Estimates for ideal, clean interfaces

When the interface between Os(0001) and MgF2(110) is calculated with ML-predicted r2SCAN+rVV10 (remark: this method failed a lab check: a work of adhesion's change between two substrates), the work of separation is 0.71 J/m^2.

When a hexagonal Nb2GaC(0001)/bcc Nb(100) junction is calculated with ML-predicted r2SCAN+rVV10, the work of separation is 4.23 J/m^2.

We ran ML-predicted r2SCAN+rVV10 on a monoclinic Hf2Te(100)/cubic CsAu(110) junction (remark: this method failed a lab check: work of separation) and found that its work of separation is 1 J/m^2.

We ran ML-predicted r2SCAN+rVV10 on a tetragonal MnO2(100)/half-Heusler DyNiSb(100) junction and found that its work of separation is 2.56 J/m^2.

When a cubic SrHg(100)/cubic YMg(111) junction is calculated with ML-predicted r2SCAN+rVV10, the work of separation is 2.18 J/m^2.

When Fd-3m Ge(110) on F-43m LiZnN(110) is calculated with ML-predicted r2SCAN+rVV10, the work of separation is 1.46 J/m^2.

When P213 CoSi(100) on Fm-3m LaMg3(111) is calculated with ML-predicted r2SCAN+rVV10, the work of separation is 2.74 J/m^2.

When a rock-salt ThSe(100)/trigonal SrZn2P2(0001) junction is calculated with ML-predicted r2SCAN+rVV10 (remark: this method failed a lab check: work of separation), the work of separation is 0.89 J/m^2.

When P63/mmc Cr2AlC(0001) on Pmmn Cu3Al(001) is calculated with ML-predicted r2SCAN+rVV10, the work of separation is 4.27 J/m^2.

We ran ML-predicted r2SCAN+rVV10 on I4/mmm MoSi2(110) on P4/nmm LaCuOS(101) (remark: this method failed a lab check: work of separation) and found that its work of separation is 1.42 J/m^2.

When a tetragonal TiAl3(101)/AlB2-type ThNi2(10-10) junction is calculated with ML-predicted r2SCAN+rVV10, the work of separation is 4.58 J/m^2.

We ran ML-predicted r2SCAN+rVV10 on P63/mmc Tc(0001) on Fm-3m Li3Sb(110) (remark: this method failed a lab check: work of separation) and found that its work of separation is 2.1 J/m^2.

When a hexagonal Mg(10-10)/rhombohedral NaHF2(01-12) junction is calculated with ML-predicted r2SCAN+rVV10 (remark: this method failed a lab check: work of separation), the work of separation is 0.44 J/m^2.

We ran ML-predicted r2SCAN+rVV10 on a rhombohedral PtTe(0001)/tetragonal ScPO4(100) junction (remark: this method failed a lab check: work of separation) and found that its work of separation is 0.32 J/m^2.

We ran ML-predicted r2SCAN+rVV10 on a hexagonal YCuO2(10-10)/trigonal La2O3(0001) junction and found that its work of separation is 1.45 J/m^2.

We ran ML-predicted r2SCAN+rVV10 on a B2 ErMg(110)/hexagonal Ti(10-11) junction and found that its work of separation is 2.9 J/m^2.

When a 413 MAX phase AlTi4N3(0001)/rhombohedral CaCO3(0001) junction is calculated with ML-predicted r2SCAN+rVV10 (remark: this method failed a lab check: work of separation), the work of separation is 1.68 J/m^2.

We ran ML-predicted r2SCAN+rVV10 on Ba(110) on WSi2(110) (molybdenum disilicide structure) (remark: this method has passed no lab check, and failed one on pairs that react) and found that its work of separation is 1.99 J/m^2.

When a rock-salt KF(100)/cubic SnF3(100) junction is calculated with ML-predicted r2SCAN+rVV10, the work of separation is 0.28 J/m^2.

We ran ML-predicted r2SCAN+rVV10 on a rhombohedral CsICl2(01-12)/cubic ZrO2(111) junction and found that its work of separation is 0.3 J/m^2.

We ran ML-predicted r2SCAN+rVV10 on Cmcm DyCl3(010) on R-3 CaSnO3(10-14) and found that its work of separation is 0.45 J/m^2.

We ran ML-predicted r2SCAN+rVV10 on a cubic ScN(100)/orthorhombic ZnSiN2(010) junction and found that its work of separation is 1.37 J/m^2.

We ran ML-predicted r2SCAN+rVV10 on P4/mmm TaRu(111) on I4/mmm Sr4P2O(101) (remark: this method failed a lab check: work of separation) and found that its work of separation is 1.92 J/m^2.

We ran ML-predicted r2SCAN+rVV10 on Pnma La2TiO5(100) on Cmm2 V2MoO8(010) and found that its work of separation is 2.16 J/m^2.

We ran ML-predicted r2SCAN+rVV10 on C2/m TaTe2(20-1) on P63/mmc Mg(10-11) and found that its work of separation is 0.92 J/m^2.

We ran ML-predicted r2SCAN+rVV10 on a cubic Sc3InN(100)/tetragonal ScPO4(110) junction (remark: this method failed a lab check: work of separation) and found that its work of separation is 1.35 J/m^2.

When an orthorhombic NiGe(101)/cubic TiN(100) junction is calculated with ML-predicted r2SCAN+rVV10, the work of separation is 1.95 J/m^2.

When a tetragonal Ta2Si(101)/tetragonal Ta2Ni(101) junction is calculated with ML-predicted r2SCAN+rVV10, the work of separation is 6.58 J/m^2.

When the interface between La(001) and MgTiO3(10−14) is calculated with ML-predicted r2SCAN+rVV10 (remark: this method failed a lab check: a work of adhesion's change between two substrates), the work of separation is 1.22 J/m^2.

We ran ML-predicted r2SCAN+rVV10 on P-6m2 LiPd(0001) on F-43m GaSb(110) (remark: this method failed a lab check: work of separation) and found that its work of separation is 1.67 J/m^2.

We ran ML-predicted r2SCAN+rVV10 on a tetragonal HfH2(101)/monoclinic Pt5Se4(001) junction and found that its work of separation is 1.76 J/m^2.

We ran ML-predicted r2SCAN+rVV10 on P63/mmc Hf3Al3C5(0001) on P6/mmm YSi2(10-10) and found that its work of separation is 2.34 J/m^2.